Output of a DFT surrogate for materials that may not exist

Calculations on SrBi2SnO6 in R3 with ML-DFT (r2SCAN) yield an electron effective mass of 1.32 m_e.
With ML-r2SCAN+rVV10, we obtain for N$_{21}$H$_{16}$S$_3$ in P2$_1$ an electron effective mass of 15.9 m_e.